Surrogate-model predictions

We ran ML-r2SCAN+rVV10 on a Fm-3m Au(111)/Fd-3m ZnFe2O4(110) stack (remark: this method failed a lab check: work of separation) and found that its work of separation W_sep is 1.06 J/m².